These calculated values have been blurred a little, so none is exact.

For the binding energy of the complex ((N_O-Si_Hf)••••• formed from N_O••••• + Si_Hf×, positive means attraction) for N on O's site next to Si on Hf's site in HfZrO4 (Pc, an ordered alloy) (remark: N_O–Si_Hf(+5) has rearranged away from the named sites; N_O–Si_Hf(+5) may not be converged; the host may rearrange around N_O(+5); N_O(+5) may not be converged), the approximate hybrid DFT (HSE06) value is about 2.24 eV.
Method: approximate DFT (r2SCAN); property: E(-/3-) - E_VBM; structure: substitutional germanium on the silicon site adjacent to substitutional phosphorus on the silicon site in β-silicon nitride (remark: Ge_Si–P_Si(-3) has rearranged away from the named sites; some electrons of Ge_Si–P_Si(-3) may be the host's own); value: about 4.41 eV.
Turning to SrGe₀.₂₅Zr₀.₇₅O₃/Y₀.₅La₀.₅ScO₃ grown on SrZr₀.₇₅Ge₀.₂₅O₃(001), the approximate dielectric-dependent hybrid+SOC valence band offset (first layer relative to the second layer) amounts to -0.4 eV.
Density functional theory with approximate DFT (r2SCAN) puts the interface segregation energy with respect to a bulk-like site in GaN for As in place of N at the interface of AlN on GaN(0001) (0.71×10¹⁴ per cm²) at about 0.07 eV.
In approximate DFT (r2SCAN), the diffusivity activation energy EA associated with vacancy-assisted diffusion of substitutional ruthenium on titanium sites in hcp titanium (P6₃/mmc, hexagonal) is 3.13 eV.
Property: per-defect segregation energy; system: a Σ11(113) grain boundary in Rh with Si in hole 1; approximate r²SCAN (VASP, on a learned potential's structure, mesh ang: 32) value: 0.1 eV.
Here the interface segregation energy with respect to a bulk-like site in In₀.₅Ga₀.₅As for the Mg-on-Ga or Mg-on-In substitutional defect at the interface of In₀.₅Ga₀.₅As on (001) InP (1.43×10¹⁴ per cm²) is given by approximate hybrid DFT (HSE06) as about 0.1 eV.
Estimated metastable E_CBM - E(0/-) for Zn on Ga's site next to a vacancy of O in beta-Ga2O3 (C2/m) (approximate hybrid DFT (HSE06)): 1.20 eV.
For the B-on-Si defect in atomic layer 3 (site 2, next to 4 Si atoms) of the Si/amorphous Ti₀.₅₀Si₀.₅₀ junction, sample 10, we find the approximate r²SCAN (VASP, relaxed, k points: 4) energy of segregation from the bulk to be -0.44 eV.
Based on approximate r²SCAN+rVV10 with HSE06 band edges, the n-type barrier height for Fd3̄m Ti₂C(100)/Pnma Sb₂Se₃(100) (remark: this method failed a lab check: a barrier's change between two metals on one substrate) is estimated at about 0.76 eV.
In approximate hybrid DFT (HSE06), the binding energy of the complex (neutral pair from neutral constituents, positive means attraction) associated with substitutional indium on the gallium site adjacent to substitutional indium on the gallium site in beta-gallium oxide is 0.24 eV.
The approximate hybrid DFT (HSE06) prediction for the binding energy of the complex (neutral pair from neutral constituents, positive means attraction) of substitutional boron on the gallium site adjacent to interstitial lithium in gallium arsenide (GaAs) is -0.72 eV.
With the approximate DFT (r2SCAN) functional, the highest transition-state energy among solute hops for Re migration by the vacancy mechanism in Au (Fm-3m, fcc, on Au's site, paired with a vacancy of Au) works out to 1.4 eV.
Estimated valence band offset (film relative to the substrate) for F-43m GaAs(110) on I-42d CuGaSe2(110) (approximate r²SCAN+rVV10 with HSE06 band edges): 0.54 eV.
Approximate r²SCAN+rVV10 with HSE06 band edges puts the conduction band offset (film relative to the substrate) for R3̄m YOF(0001) grown on P4/nmm SmSF(001) (remark: 4f levels left out) at about 2.4 eV.
The value we adopt for the approximate hybrid DFT (HSE06) binding energy of the complex (EF at the VBM, positive means attraction) of substitutional selenium on the arsenic site adjacent to substitutional silicon on the arsenic site in gallium arsenide (GaAs) is about 0.45 eV.
In approximate DFT (r2SCAN), the upper limit on E_mig for 3D diffusion associated with ruthenium diffusing interstitially in bulk 2H-tungsten diselenide (P6₃/mmc, hexagonal, q=0, unpaired electrons: 2) is 2.89 eV.
Checked the approximate hybrid DFT (HSE06) energy barrier for three-dimensional migration for cobalt diffusing interstitially in silicon (Si) (q=0, unpaired electrons: 1) and got 0.3 eV.
